According to ML-r2SCAN+rVV10, Ba1 Hg1 Te2 [I-42d, #122] has a mn* parallel to the (001) plane of 0.23 m_0.
According to ML-r2SCAN+rVV10, Cd3 S2 Se1 [Cc, #9] has a highest long-wavelength LO phonon frequency ωLO of 295 1/cm.
According to ML-r2SCAN meta-GGA, La2Ag3Al5 [Ibam] has a DOS at the Fermi level (SOC included) of 0.44 per eV per atom.
According to ML-r2SCAN+rVV10, C3 Se4 Si3 [R-3m, #166] has a cell volume per atom of 17 Å³ per atom.
According to ML-DD-RSH-CAM, an As substitutional on S in bismuth disulfide (BiS2) [C2/c, #15] (remark: further charges may be stable) has a donor level (1+/0) below Ec of 1.2 eV.
At the ML-r2SCAN meta-GGA level, Al11 Ca7 Nb1 Pd4 Zn18 [R3, #146] shows a cohesion energy of 2.9 eV per atom.
According to ML-r2SCAN meta-GGA, Ta5 V2 W1 [Pbam, #55] has an absorption cross section per unit volume of a small sphere in water from 400 to 700 nm of 13 μm²/μm³.
At the ML-r2SCAN meta-GGA level, Au2 In1 La1 Si2 [P-3m1, #164] shows an average imaginary part of the interband relative permittivity (800–2500 nm) of 34.
At the ML-r2SCAN meta-GGA level, Zr3Al [Pmmn] shows an imaginary part of the dielectric function at 633 nm of 25.
At the ML-r2SCAN+U+rVV10 shifted to the HSE06 gap level, Ca2 Cl28 Mn5 Mo2 Tl6 [P21, #4] shows an ideal solar cell efficiency for a 0.5 μm thick absorber with direct absorption only of 8 %.
According to ML-r2SCAN+U shifted to the HSE06 gap, Hf2 Li6 Mn2 O10 Pd1 [C2/c, #15] has an ideal solar cell efficiency for a 0.5 μm thick absorber with direct absorption only of 6 %.
According to ML-r2SCAN meta-GGA, C5 Ca3 Cr1 Si1 Ti3 [I4/mmm, #139] has a saturation magnetisation μ_0M_s of 0.01 T.
At the ML-r2SCAN shifted to the HSE06 gap level, Li3 Pb2 Pu1 S6 [C2/m, #12] shows an ideal solar cell efficiency for a 0.5 μm thick absorber with direct absorption only of 25 %.
According to ML-r2SCAN meta-GGA, Mg2CaZnTe4 [I-42m] has a thin-film piezo coefficient e31f (max.) of 0.33 C/m2.
According to ML-r2SCAN meta-GGA, BaSi [Pnma] has an absorption cross section per unit volume of a small sphere in water from 400 to 700 nm of 12 μm²/μm³.
According to ML-r2SCAN meta-GGA, a neutral missing O atom in C2A (Ca2Al2O5) [Ima2, #46] (O-rich) has a formation energy before relaxation of 7 eV.